Estimates, from a fitted model

# ML-estimated high-frequency dielectric constant; ML-estimated volume modulus [GPa]; ML-estimated static dielectric constant; ML-estimated characteristic Debye temperature [kelvin]; ML-estimated total thermal conductivity [W/(m K)]
Dy₂Zr₂O₇ | 4.23, 169, 34.6, 520, 1.9
TlNiF₃ [Pm3̄m, No. 221] | 3.08, 84, 9.5, 330, 2.6
Na₀.₉₄Ti₀.₁₉Ni₀.₈₁O₂ | 5.3, 119, 14.0, 490, 3.4
ZnRu2O6 | 13.1, 187, 27.9, 500, 10
NaDy₃Nb₄O₁₅ | 4.55, 154, 23.2, 430, 1.6
LaMnAsS | 9.2, 57, 18.5, 250, 3.4
COI | 3.54, 10.1, 4.63, 150, 2.5
ScI3 [R-3] | 4.86, 14.0, 7.5, 140, 1.2
Sr₃ZrF₁₀ | 2.22, 69, 8.9, 380, 1.6
OsF₄ | 3.56, 28.2, 5.8, 220, 3.1
Mg₀.₉₇Fe₀.₀₃O | 2.99, 166, 10.4, 920, 20
Ge₀.₉₁Sn₀.₁Te | 37.6, 35.4, 101, 210, 1.2
HgCr₁.₄B₀.₆S₄ | 7.9, 62, 15.0, 240, 1.1
Be₃As₂ | 9.3, 83, 13.0, 500, 16
Bi₁.₉₉Ga₀.₀₁Se₃ | 21.8, 40.5, 93, 180, 1.1
SmEuO₃ | 4.28, 143, 20.7, 380, 3.7
RbNiPO4 | 2.65, 55, 6.3, 390, 2.9
AlRbSe₂ | 3.88, 19.1, 7.4, 160, 1.2
Ta2MoO7 | 6.0, 184, 31.1, 440, 3.9
Ca₃Sb₂Cl₁₆ | 2.84, 13.1, 5.3, 170, 1.2
Cs₃Ca₃GaF₁₂ | 2.08, 42.0, 7.5, 280, 1.1
Si₇Ni₂O₁₆ | 2.54, 99, 5.7, 610, 4.2
Rb1.8Li0.2SnO3 [Pnma] | 2.93, 49.1, 8.8, 270, 1.4
Ca₀.₉₆Mg₀.₀₄Cl₂O₂ | 3.05, 28.6, 6.4, 270, 1.7